Estimates, from a fitted model

# ML-estimated Debye temperature θ_D [K]; ML-estimated enthalpy of formation ΔH_f [eV/atom]; ML-estimated coefficient of thermal expansion [10⁻⁶ K⁻¹]; ML-estimated volume per atom [Å³/atom]
LaPdS, 246 -1.6 14 22
CsMn₂O₃, 298 -2.0 17 15.9
SrRh2Sb2, 199 -0.75 14 22
YPt₂Pb, 202 -0.8 12 20
Re₀.₂Rh₀.₈, 451 -0.07 7.3 13.8
AlCMo, 564 -0.29 8.0 12.1
EuCo₂P₄, 402 -0.77 11 15.6
RhZn4, 332 -0.32 16 14.5
DyZnRh, 230 -0.70 13 18.7
Nd₂₆Rh₈Mg₉, 175 -0.42 15 28
Sr₂Al₂Sb₂OF₂, 266 -2.3 17 20
RbGa₃H₁₂C₂, 252 -0.16 30 12.9
Sn₄Mn₂O, 237 -0.44 17 19.5
Tl₅C₆S₆, 142 0.13 21 22
CdAgPS₄, 228 -0.47 10 22
SSb₂, 211 -0.18 16 27
Ge₂Ni₃Se₆, 231 -0.37 14 19.4
RbAuZrTe₃ (Pnma, #62), 141 -0.9 22 31
Pb₁.₈₉Hg₀.₁₁Ir, 163 0.01 14 23
LaSn₂Pd₂, 220 -0.9 15 22